an ML model of a dielectric-dependent hybrid + SOC gives the β-Al₀.₅In₀.₅GaO₃/β-(Al₀.₁₂₅Ga₀.₈₇₅)₂O₃ interface, pseudomorphic on β-Ga₂O₃(2̄01) (remark: this method failed a lab check) a barrier height for electrons going from the first layer to the second layer of 0.1 eV.
an ML model of a dielectric-dependent hybrid + SOC gives β-Al1.5In0.5O3/β-Ga2O3 on β-Al0.25Ga1.75O3(001) (remark: this method failed a lab check) a barrier height for electrons going from the first layer to the second layer of -0.8 eV.
an ML model of a dielectric-dependent hybrid + SOC predicts that BaSnO3/SrTiO3 on SrHf0.5Ti0.5O3(001) (remark: this method failed a lab check) has a barrier height for electrons going from the first layer to the second layer of 0.7 eV.
an ML model of a dielectric-dependent hybrid + SOC gives the YLuO₃/Ba₀.₅Ca₀.₅HfO₃ interface, pseudomorphic on BiLuO₃(001) (remark: this method failed a lab check) a barrier height for electrons going from the first layer to the second layer of -1.2 eV.